LaIrSn5 (R-3m) was studied in ML-DFT-r2SCAN, where its plasma frequency equals 3.69 eV. CaMnNiSn7Rh7 (Cm) was studied in ML-DFT-r2SCAN, where its plasma frequency equals 3.07 eV. Within ML-DFT-r2SCAN, SrMg2LiCu (P4/nmm) is found to have a shear modulus of 12.4 GPa. A native S interstitial (S_i) in Na2LaAlS4 (I-42m) (in the growth that favours it most) was studied in ML-r²SCAN+rVV10 with HSE06 band edges (remark: further charges may be stable), where its formation energy with Fermi level in mid gap equals 0.91 eV. The (112) surface of ErNbSi (P4/nmm) was studied in ML-DFT-r2SCAN, where its work function equals 3.58 eV. an Y2Au/6H-SiC(000-1) Schottky contact was studied in ML-DFT-r2SCAN, where its interface energy equals 1.29 J/m². Zn0.5625Cd0.4375S/In0.3125Ga0.6875As0.5P0.5 on GaAs(001) was studied in ML-HSE06 + spin-orbit coupling (remark: this method failed a lab check), where its electron barrier from the first layer into the second equals 0.14 eV. Within ML-r²SCAN+rVV10, single-layer GaSe contacted by Pt3Sn(111) is found to have a unrelaxed work of separation of 0.61 J/m². Fe4As12P4Se33O11 (R3m) was studied in ML-r²SCAN+U, where its mean electron effective mass equals 3.3 m_e. Within ML-DFT-r2SCAN, V12WOs3 (Cmmm) is found to have a plasma frequency of 5.25 eV. Within ML-DFT-r2SCAN, Mg5Sb12Mo2Pd2Ru (Pn-3) is found to have a formation energy of -0.24 eV/atom. Zr5Sn2Sb (I4/mcm) was studied in ML-DFT-r2SCAN, where its predicted band gap equals 0.00 eV.